- SrWS4 (Pnma): ML-HSE06 predicted band gap 2.46 eV
- BaInMnO4 (I4mm): ML-HSE06 predicted band gap 0.50 eV
- PAs (P213): ML-HSE06 predicted band gap 1.44 eV
- YCu4Cd6Ga5S16 (Cmmm): ML-HSE06 predicted band gap 1.68 eV